Estimates for ideal, clean interfaces

Within ML-estimated r²SCAN+rVV10, Pnma SrV2O6(100) on R-3m SnSb2Te4(0001) is found to have a work of separation of 0.24 J/m².

cubic Ni3Ge(100) deposited on tetragonal lead titanate (100) was studied in ML-estimated r²SCAN+rVV10 (remark: this method failed a lab check: work of separation), where its work of separation equals 2.48 J/m².

P63/mmc NiSb(0001) on P21/m PbTi3O7(001) was studied in ML-estimated r²SCAN+rVV10 (remark: this method failed a lab check: work of separation), where its work of separation equals 1.82 J/m².

Within ML-estimated r²SCAN+rVV10, cubic Sc3InN(110) deposited on cubic TmAu(110) is found to have a work of separation of 2.12 J/m².

monoclinic indium niobate (110) deposited on orthorhombic calcium sulfate (001) was studied in ML-estimated r²SCAN+rVV10, where its work of separation equals 0.55 J/m².

hexagonal Zr5Al3C(0001) deposited on trigonal BaMg2Bi2(0001) was studied in ML-estimated r²SCAN+rVV10 (remark: this method failed a lab check: work of separation), where its work of separation equals 2.36 J/m².

cubic tantalum carbide (100) deposited on hexagonal rhenium(10-11) was studied in ML-estimated r²SCAN+rVV10, where its work of separation equals 4.06 J/m².

Pm-3m BaMoO3(110) on Pm-3m NbRh3(110) was studied in ML-estimated r²SCAN+rVV10, where its work of separation equals 2.66 J/m².

titanium disilicide (010) (Cmcm) deposited on hexagonal ruthenium(10-11) was studied in ML-estimated r²SCAN+rVV10, where its work of separation equals 5.52 J/m².

Within ML-estimated r²SCAN+rVV10, cubic VTc(100) deposited on tetragonal dihafnium silicide (001) is found to have a work of separation of 5.59 J/m².

Within ML-estimated r²SCAN+rVV10, hexagonal hafnium diboride (10-11) deposited on cubic ScPtSb(110) (remark: this method failed a lab check: work of separation) is found to have a work of separation of 2.53 J/m².

cubic titanium nitride (100) deposited on tetragonal AlInP2(100) [zincblende (110)] was studied in ML-estimated r²SCAN+rVV10 (remark: this method failed a lab check: work of separation), where its work of separation equals 0.89 J/m².

cubic aluminum(111) deposited on tetragonal Ba3In2O6(001) was studied in ML-estimated r²SCAN+rVV10 (remark: this method failed a lab check: work of separation), where its work of separation equals 1.47 J/m².

Pm-3n Cr3Si(110) on P21/c SrNb2O6(010) was studied in ML-estimated r²SCAN+rVV10 (remark: this method failed a lab check: work of separation), where its work of separation equals 2.62 J/m².

cubic niobium(100) deposited on orthorhombic tetraindium triselenide (010) was studied in ML-estimated r²SCAN+rVV10 (remark: this method failed a lab check: work of separation), where its work of separation equals 2.04 J/m².

Within ML-estimated r²SCAN+rVV10, Pnma PtSi(100) on Im-3m Cr(100) is found to have a work of separation of 3.6 J/m².

cubic nickel monoaluminide (110) deposited on cubic SrTl(110) was studied in ML-estimated r²SCAN+rVV10, where its work of separation equals 1.85 J/m².

Within ML-estimated r²SCAN+rVV10, cubic iron(100) deposited on cubic ruthenium aluminide (110) is found to have a work of separation of 3.92 J/m².

cubic potassium iodide (110) deposited on hafnium oxide (100) (Pca2_1) was studied in ML-estimated r²SCAN+rVV10, where its work of separation equals 0.42 J/m².

Within ML-estimated r²SCAN+rVV10, monoclinic zirconium trisulfide (001) deposited on hexagonal gallium nitride (11-20) is found to have a work of separation of 0.35 J/m².

cubic rubidium bromide (100) deposited on tetragonal barium hydride chloride (001) was studied in ML-estimated r²SCAN+rVV10, where its work of separation equals 0.17 J/m².

tetragonal V8N(100) deposited on cubic niobium(110) was studied in ML-estimated r²SCAN+rVV10, where its work of separation equals 4.94 J/m².

Within ML-estimated r²SCAN+rVV10, tetragonal Cu2CdSnTe4(001) deposited on cubic cesium fluoride (100) is found to have a work of separation of 0.33 J/m².

Within ML-estimated r²SCAN+rVV10, cubic ZrMo2(110) deposited on orthorhombic thorium diselenide (101) (remark: this method failed a lab check: work of separation) is found to have a work of separation of 1.91 J/m².